Neural-network predictions for known or invented materials (not first-principles results).

NiAl(110) on Si2N2O(010) (sinoite structure)
functional: ML-r2SCAN+rVV10 with HSE06 band edges
electron Schottky barrier: 4.09 eV